In2O3–Al2O3–SnO2–ZnO glass (23.6 mol% In2O3, 19.3 mol% Al2O3, 28.6 mol% SnO2, 28.6 mol% ZnO) / ML-r²SCAN+rVV10 (remark: a learned potential made the glass) / Young's modulus E: 118 GPa
Sn26Se74 glass (at.%) / ML-r²SCAN+rVV10 (remark: a learned potential made the glass) / Young's modulus E: 18.7 GPa
Si0.94Ca0.06O1.46N0.32 glass / ML-r²SCAN+rVV10 (remark: a learned potential made the glass) / Young's modulus E: 92 GPa
Si7Te39Se54 glass (at.%) / ML-r²SCAN+rVV10 (remark: a learned potential made the glass) / Young's modulus E: 15.5 GPa
amorphous Zn68Hf32 oxide / ML-r²SCAN+rVV10 (remark: a learned potential made the glass) / Young's modulus E: 106 GPa
ZnO–Al2O3–Sc2O3 glass (61.1 mol% ZnO, 25.7 mol% Al2O3, 13.2 mol% Sc2O3) / ML-r²SCAN+rVV10 (remark: a learned potential made the glass) / Young's modulus E: 114 GPa
amorphous Ta49Sn46Zn5 oxide / ML-r²SCAN+rVV10 (remark: a learned potential made the glass) / Young's modulus E: 109 GPa
amorphous Si69N31 at 2.671 g/cm³ / ML-r²SCAN+rVV10 (remark: a learned potential made the glass) / Young's modulus E: 167 GPa
C13H4N21Si62 glass (mass density 2.494 g cm⁻³) / ML-r²SCAN+rVV10 (remark: a learned potential made the glass) / Young's modulus E: 161 GPa
HfO2–Ta2O5–ZnO glass (60.9 mol% HfO2, 24.2 mol% Ta2O5, 14.9 mol% ZnO) / ML-r²SCAN+rVV10 (remark: a learned potential made the glass) / Young's modulus E: 121 GPa
HfO2–SiO2–Al2O3 glass (54.9 mol% HfO2, 41.5 mol% SiO2, 3.6 mol% Al2O3) / ML-r²SCAN+rVV10 (remark: a learned potential made the glass) / Young's modulus E: 104 GPa
SnO2–ZnO–ZrO2–WO3 glass (49 mol% SnO2, 38 mol% ZnO, 7 mol% ZrO2, 6 mol% WO3) / ML-r²SCAN+rVV10 (remark: a learned potential made the glass) / Young's modulus E: 113 GPa
amorphous La51Hf49 oxynitride with 49% N / ML-r²SCAN+rVV10 (remark: a learned potential made the glass) / Young's modulus E: 99 GPa
TiO2–Ga2O3 glass (81.7 mol% TiO2, 18.3 mol% Ga2O3) / ML-r²SCAN+rVV10 (remark: a learned potential made the glass) / Young's modulus E: 119 GPa
amorphous Ge13S87 / ML-r²SCAN+rVV10 (remark: a learned potential made the glass) / Young's modulus E: 10.6 GPa
non-crystalline Co44Na33Fe23 (at.%) / ML-DFT (r2SCAN) (remark: a learned potential made the glass; the modulus is about 15% above a fully relaxed glass's) / Young's modulus E: 48.8 GPa
Al2O3–SiO2–B2O3–HfO2 glass (30.4 mol% Al2O3, 37 mol% SiO2, 17.8 mol% B2O3, 14.8 mol% HfO2) / ML-r²SCAN+rVV10 (remark: a learned potential made the glass) / Young's modulus E: 87 GPa
HfO2–La2O3–SiO2 glass (85.2 mol% HfO2, 9.3 mol% La2O3, 5.5 mol% SiO2) / ML-r²SCAN+rVV10 (remark: a learned potential made the glass) / Young's modulus E: 128 GPa
SiO2–Li2O–Nb2O5 glass (60.1 mol% SiO2, 21 mol% Li2O, 18.9 mol% Nb2O5) / ML-r²SCAN+rVV10 (remark: a learned potential made the glass) / Young's modulus E: 66 GPa
Ga10Ge9Te54Se27 glass (at.%) / ML-r²SCAN+rVV10 (remark: a learned potential made the glass) / Young's modulus E: 20.0 GPa
Sb47Te23Se30 glass (at.%) / ML-r²SCAN+rVV10 (remark: a learned potential made the glass) / Young's modulus E: 21.1 GPa
Ge0.86Ti0.14O1.85N0.1 glass / ML-r²SCAN+rVV10 (remark: a learned potential made the glass) / Young's modulus E: 50.3 GPa
La2O3–ZrO2–Al2O3–Ta2O5 glass (34.1 mol% La2O3, 41.3 mol% ZrO2, 14.3 mol% Al2O3, 10.3 mol% Ta2O5) / ML-r²SCAN+rVV10 (remark: a learned potential made the glass) / Young's modulus E: 101 GPa
Ta2O5–TiO2–PbO glass (24.2 mol% Ta2O5, 41 mol% TiO2, 34.8 mol% PbO) / ML-r²SCAN+rVV10 (remark: a learned potential made the glass) / Young's modulus E: 68 GPa